These calculated values have been blurred a little, so none is exact

## α-Al2O3 (space group R-3c), Mg on Al's site next to Y on Al's site
approximate HSE06 results
E$_{b}$ (isolated defects minus complex) for Fermi level in the middle of the gap: 0.05 eV

## beta-Ga$_{2}$O$_{3}$, In-N pair (In$_{Ga}$–N$_{O}$)
approximate HSE06 results
E$_{b}$ (isolated defects minus complex) for Fermi level in the middle of the gap: -0.25 eV

## m-HfO$_{2}$, Lu-Mg pair (Lu$_{Hf}$–Mg$_{Hf}$)
approximate HSE06 results
E$_{b}$ (isolated defects minus complex) for Fermi level in the middle of the gap: -0.39 eV

## ZrSiO4 (space group I41/amd), vacancy of O next to a vacancy of Si
approximate HSE06 results
remark: v_O–v_Si(+2) can rearrange into a lower defect; the host may rearrange around v_O–v_Si(+2); v_O–v_Si can rearrange into a lower defect; v_Si(0) can rearrange into a lower defect; the host may rearrange around v_Si(0); v_Si can rearrange into a lower defect
E$_{b}$ (isolated defects minus complex) for (V$_{O}$–V$_{Si}$)[2+] from V$_{O}$[2+] + V$_{Si}$[0]: 2.81 eV

## monoclinic ZrO$_{2}$, Al-H pair (Al$_{Zr}$–H$_{i}$)
approximate HSE06 results
E$_{b}$ (isolated defects minus complex) for Fermi level at the conduction band minimum: 0.36 eV

## CaF$_{2}$ (space group No. 225), La-Y pair (La$_{Ca}$–Y$_{Ca}$)
approximate HSE06 results
remark: the host may rearrange around La_Ca–Y_Ca(-1); the host may rearrange around Y_Ca(-1)
E$_{b}$ (isolated defects minus complex) for (La$_{Ca}$–Y$_{Ca}$)[1-] from La$_{Ca}$[0] + Y$_{Ca}$[1-]: 0.86 eV

## zinc blende InP, C-Mg pair (C$_{P}$–Mg$_{In}$)
approximate HSE06 results
remark: the host may rearrange around C_P–Mg_In(+2)
E$_{b}$ (isolated defects minus complex) for Fermi level at the valence band maximum: 0.23 eV

## HfZrO$_{4}$ (space group No. 7), Al-N pair (Al$_{Hf}$–N$_{O}$), chemically ordered alloy
approximate HSE06 results
remark: the host may rearrange around Al_Hf–N_O(+6); Al_Hf–N_O(+6) may not be converged; the host may rearrange around Al_Hf(+1); the host may rearrange around N_O(+7); N_O(+7) may not be converged
E$_{b}$ (isolated defects minus complex) for Fermi level at the host's own trapped hole's level: 2.93 eV

## HfSiO4 (space group I41/amd), N on O's site next to Si on Hf's site
approximate HSE06 results
E$_{b}$ (isolated defects minus complex) for (N$_{O}$–Si$_{Hf}$)[1+] from N$_{O}$[1+] + Si$_{Hf}$[0]: 1.78 eV

## A-type La$_{2}$O$_{3}$, Hf-O pair (Hf$_{La}$–O$_{i}$)
approximate HSE06 results
E$_{b}$ (isolated defects minus complex) for (Hf$_{La}$–O$_{i}$)[1+] from Hf$_{La}$[1+] + O$_{i}$[0]: -0.21 eV

## zinc-blende GaAs (space group F-43m), Zn on Ga's site next to a vacancy of As
approximate HSE06 results
remark: v_As can rearrange into a lower defect
E$_{b}$ (isolated defects minus complex) for neutral pair from neutral constituents: 1.62 eV

## bixbyite In2O3 (space group Ia-3), N on O's site next to Zn on In's site
approximate HSE06 results
E$_{b}$ (isolated defects minus complex) for (N$_{O}$–Zn$_{In}$)[4+] from N$_{O}$[4+] + Zn$_{In}$[0]: 2.8 eV

## w-AlN, B-vacancy pair (B$_{Al}$–V$_{N}$)
approximate HSE06 results
remark: B_Al–v_N can rearrange into a lower defect
E$_{b}$ (isolated defects minus complex) for neutral pair from neutral constituents: 0.42 eV

## diamond cubic Si (space group Fd-3m), As on Si's site next to P on Si's site
approximate HSE06 results
E$_{b}$ (isolated defects minus complex) for (As$_{Si}$–P$_{Si}$)[2+] from As$_{Si}$[1+] + P$_{Si}$[1+]: -0.6 eV

## hexagonal GaN, Al-As pair (Al$_{Ga}$–As$_{N}$)
approximate HSE06 results
E$_{b}$ (isolated defects minus complex) for (Al$_{Ga}$–As$_{N}$)[2+] from Al$_{Ga}$[0] + As$_{N}$[1+] + h⁺: 0.07 eV

## 4H-SiC, Ga-O pair (Ga$_{Si}$–O$_{i}$)
approximate HSE06 results
E$_{b}$ (isolated defects minus complex) for (Ga$_{Si}$–O$_{i}$)[1-] from Ga$_{Si}$[1-] + O$_{i}$[0]: -0.54 eV

## diamond (C), Mg-O pair (Mg$_{C}$–O$_{C}$)
approximate HSE06 results
E$_{b}$ (isolated defects minus complex) for neutral pair from neutral constituents: 5.69 eV

## antiferrodistortive SrTiO$_{3}$, Al-Mg pair (Al$_{Ti}$–Mg$_{Ti}$)
approximate HSE06 results
remark: sensitive to the host's soft mode; the perfect host can distort, which the reference lacks; the host may rearrange around Al_Ti–Mg_Ti(0); the host may rearrange around Mg_Ti(0)
E$_{b}$ (isolated defects minus complex) for (Al$_{Ti}$–Mg$_{Ti}$)[0] from Al$_{Ti}$[0] + Mg$_{Ti}$[0]: -0.06 eV

## B1 MgO, F-N pair (F$_{O}$–N$_{O}$)
approximate HSE06 results
remark: F_O–N_O(+4) may not be converged
E$_{b}$ (isolated defects minus complex) for (F$_{O}$–N$_{O}$)[4+] from F$_{O}$[1+] + N$_{O}$[3+]: -0.89 eV

## β-Si$_{3}$N$_{4}$ (space group No. 176), Si-vacancy pair (Si$_{N}$–V$_{N}$)
approximate HSE06 results
E$_{b}$ (isolated defects minus complex) for (Si$_{N}$–V$_{N}$)[1+] from Si$_{N}$[1+] + V$_{N}$[0]: 1.14 eV

## α-quartz SiO$_{2}$, C-C pair (C$_{O}$–C$_{O}$)
approximate HSE06 results
remark: the host may rearrange around C_O–C_O(+2)
E$_{b}$ (isolated defects minus complex) for (C$_{O}$–C$_{O}$)[2+] from C$_{O}$[0] + C$_{O}$[2+]: 4.63 eV

## h-BN (space group No. 194), N-H pair (N$_{B}$–H$_{i}$)
approximate HSE06 results
remark: the host may rearrange around N_B(-1)
E$_{b}$ (isolated defects minus complex) for (N$_{B}$–H$_{i}$)[2-] from N$_{B}$[1-] + H$_{i}$[1-]: 2.01 eV

## 2H-MoS$_{2}$, O-Ta pair (O$_{S}$–Ta$_{Mo}$)
approximate HSE06 results
E$_{b}$ (isolated defects minus complex) for (O$_{S}$–Ta$_{Mo}$)[1-] from O$_{S}$[0] + Ta$_{Mo}$[1-]: 0.07 eV

## zinc-blende CdTe (space group F-43m), Ag on Cd's site next to Ga on Cd's site
approximate HSE06 results
E$_{b}$ (isolated defects minus complex) for neutral pair from neutral constituents: 1.78 eV

## zinc blende ZnS, Ag-Na pair (Ag$_{Zn}$–Na$_{Zn}$)
approximate HSE06 results
E$_{b}$ (isolated defects minus complex) for (Ag$_{Zn}$–Na$_{Zn}$)[2-] from Ag$_{Zn}$[1-] + Na$_{Zn}$[1-]: -0.71 eV

## α-SnO (space group No. 129), Ga-Na pair (Ga$_{Sn}$–Na$_{Sn}$)
approximate HSE06 results
E$_{b}$ (isolated defects minus complex) for (Ga$_{Sn}$–Na$_{Sn}$)[2-] from Ga$_{Sn}$[1-] + Na$_{Sn}$[1-]: -0.22 eV

## wurtzite ZnO (space group P63mc), Cl on O's site next to Sn on Zn's site
approximate HSE06 results
E$_{b}$ (isolated defects minus complex) for (Cl$_{O}$–Sn$_{Zn}$)[3+] from Cl$_{O}$[1+] + Sn$_{Zn}$[2+]: -1.42 eV

## sinoite (Si$_{2}$N$_{2}$O), B-vacancy pair (B$_{Si}$–V$_{N}$)
approximate HSE06 results
remark: B_Si–v_N(+2) can rearrange into a lower defect; B_Si–v_N can rearrange into a lower defect; v_N(+3) can rearrange into a lower defect; v_N can rearrange into a lower defect
E$_{b}$ (isolated defects minus complex) for Fermi level at the valence band maximum: 2.88 eV